Machine-learning estimates, not calculations

- wurtzite ZnO, (Crᵢ + Y_Zn) complex: ML-estimated hybrid DFT (HSE06) binding energy (positive if they attract) (between neutral defects) 0.2 eV
- h-BN, (Cᵢ + Ca_B) complex: ML-hybrid DFT (HSE06) binding energy (positive if they attract) (Fermi level at mid-gap) 1.95 eV
- zinc blende InP [F4̄3m], (V_In + Y_In) complex: ML-hybrid DFT (HSE06) binding energy (positive if they attract) (Y_In(0) + v_In(-3) → Y_In–v_In(-3)) 0.13 eV
- 4H-SiC, (Ga_Si + Bi_Si) complex: ML-predicted hybrid DFT (HSE06) binding energy (positive if they attract) (Bi_Si(+1) + Ga_Si(-1) → Bi_Si–Ga_Si(0)) 0.47 eV
- θ-Al₂O₃ [C2/m], (V_Al + Ba_Al) complex: estimated hybrid DFT (HSE06) binding energy (positive if they attract) (Ba_Al(0) + v_Al(0) → Ba_Al–v_Al(0)) 2.76 eV
- cubic MgO [Fm3̄m], (V_Mg + Y_Mg) complex: estimated hybrid DFT (HSE06) binding energy (positive if they attract) (Fermi level at the valence band's top) 0.09 eV
- wurtzite GaN [P6₃mc], (Clᵢ + Y_Ga) complex: estimated hybrid DFT (HSE06) binding energy (positive if they attract) (between neutral defects) 0.47 eV
- ZnTe [F-43m], vacancy of Zn next to interstitial Li: ML-estimated hybrid DFT (HSE06) binding energy (positive if they attract) (between neutral defects) 2.58 eV
- β-Ga₂O₃ [C2/m], (Mo_Ga + Fe_Ga) complex: estimated hybrid DFT (HSE06) binding energy (positive if they attract) (Fe_Ga(0) + Mo_Ga(0) → Fe_Ga–Mo_Ga(0)) 0.1 eV
- 2H-MoS₂, (Clᵢ + V_S) complex: ML-estimated hybrid DFT (HSE06) binding energy (positive if they attract) (between neutral defects) 2.13 eV
- orthorhombic HfO₂ [Pca2₁], (Ta_Hf + Lu_Hf) complex: ML-hybrid DFT (HSE06) binding energy (positive if they attract) (between neutral defects) 4.35 eV
- cubic diamond (C), (Te_C + P_C) complex: surrogate hybrid DFT (HSE06) binding energy (positive if they attract) (between neutral defects) 0.78 eV
- tetragonal SrTiO₃ [I4/mcm], (Lu_Ti + La_Ti) complex: ML-predicted hybrid DFT (HSE06) binding energy (positive if they attract) (La_Ti(+1) + Lu_Ti(-1) → La_Ti–Lu_Ti(0)) 0.02 eV
- diamond cubic Si [Fd-3m], Be on Si's site next to In on Si's site: ML-estimated hybrid DFT (HSE06) binding energy (positive if they attract) (Be_Si(-2) + In_Si(0) → Be_Si–In_Si(-2)) 0.43 eV
- HfZrO4 [Pc], K on Zr's site next to Ti on Hf's site, an ordered alloy: ML-hybrid DFT (HSE06) binding energy (positive if they attract) (between neutral defects) 0.83 eV
- cubic In₂O₃, (Ni_In + Na_In) complex: ML-predicted hybrid DFT (HSE06) binding energy (positive if they attract) (Na_In(-1) + Ni_In(+1) → Na_In–Ni_In(0)) 1.19 eV